Cu6Zn3As4S12 (space group R3), Cu vacancy | ML-r2SCAN with HSE06 band edges (remark: further charges may be stable) | acceptor level (0/-) above Ev: 0.05 eV
TaTlO3 (space group Pnma), point defect V_Tl | ML-r2SCAN with HSE06 band edges (remark: further charges may be stable) | acceptor level (0/-) above Ev: 0.20 eV
AlGaInSb3 (space group Imm2), point defect Ni_Ga | ML-r2SCAN+rVV10 with HSE06 band edges (remark: further charges may be stable) | acceptor level (0/-) above Ev: 0.14 eV
Al2O3 (space group Pbcn), point defect Be_Al | ML-HSE06 hybrid DFT (remark: further charges may be stable) | acceptor level (0/-) above Ev: 1.33 eV
VMgInO5 (space group P2_1/c), point defect Vac_In | ML-HSE06 hybrid DFT (remark: further charges may be stable) | acceptor level (0/-) above Ev: 1.78 eV
CaSiB2O6 (space group R-3), point defect Be_B | ML-HSE06 hybrid DFT (remark: further charges may be stable) | acceptor level (0/-) above Ev: 1.41 eV
Ca2PN3 (space group Cmc2_1), point defect Al_Ca | ML-r2SCAN with HSE06 band edges (remark: further charges may be stable) | acceptor level (0/-) above Ev: 3.35 eV
MnZn3S4 (space group P-4m2), point defect Zn_Mn | ML-DD-RSH-CAM (remark: further charges may be stable) | acceptor level (0/-) above Ev: 3.81 eV
ZrCaS3 (space group Pnma), point defect Al_Zr | ML-HSE06 hybrid DFT (remark: further charges may be stable) | acceptor level (0/-) above Ev: 0.22 eV
BeZnGe2N4 (space group I-4), point defect V_Be | ML-HSE06 hybrid DFT (remark: further charges may be stable) | acceptor level (0/-) above Ev: 0.97 eV
YBO2Se (space group Cmc21), Mn incorporated on the Y sublattice | ML-r2SCAN with HSE06 band edges (remark: further charges may be stable) | acceptor level (0/-) above Ev: 0.94 eV
CdAg2SiSe2S2 (space group C2), point defect Li_Cd | ML-HSE06 hybrid DFT (remark: further charges may be stable) | acceptor level (0/-) above Ev: 0.08 eV
ZnMg2O3 (space group Cmc2_1), point defect Li_Zn | ML-r2SCAN with HSE06 band edges (remark: further charges may be stable) | acceptor level (0/-) above Ev: 1.54 eV
4M-YSeF, point defect Mg_Y | ML-r2SCAN with HSE06 band edges (remark: further charges may be stable) | acceptor level (0/-) above Ev: 0.41 eV
SrS3 (space group P-42_1m), point defect F_S | ML-HSE06 hybrid DFT (remark: further charges may be stable) | acceptor level (0/-) above Ev: 0.85 eV
GaAsO4 (space group P3121), B on As's site | ML-r2SCAN with HSE06 band edges (remark: further charges may be stable) | acceptor level (0/-) above Ev: 2.88 eV
Ge2SeS (space group Pmc2_1), point defect C_Ge | ML-HSE06 hybrid DFT (remark: further charges may be stable) | acceptor level (0/-) above Ev: 1.16 eV
VZnAgO4 (space group Pnma), point defect Vac_O | ML-HSE06 hybrid DFT (remark: further charges may be stable) | acceptor level (0/-) above Ev: 2.87 eV
ZnP2S6 (space group C2/c), Li on Zn's site | ML-HSE06 hybrid DFT (remark: further charges may be stable) | acceptor level (0/-) above Ev: 0.44 eV
Ag2SiTe2S (space group Cmc2_1), point defect Fe_Si | ML-r2SCAN+rVV10 with HSE06 band edges (remark: further charges may be stable) | acceptor level (0/-) above Ev: 0.28 eV
Ga4B6O15 (space group R3), point defect B_Ga | ML-r2SCAN with HSE06 band edges (remark: further charges may be stable) | acceptor level (0/-) above Ev: 5.83 eV
Ni2BiO2(VO4) (space group Cmc21), Mn on V's site | ML-r2SCAN with HSE06 band edges (remark: further charges may be stable) | acceptor level (0/-) above Ev: 2.00 eV
ZnSiN2 (space group Pna2_1), point defect Mn_Zn | ML-HSE06 hybrid DFT (remark: further charges may be stable) | acceptor level (0/-) above Ev: 4.41 eV
CuScBaTe3 (space group Cmcm), point defect Ba_Sc | ML-HSE06 hybrid DFT (remark: further charges may be stable) | acceptor level (0/-) above Ev: 0.00 eV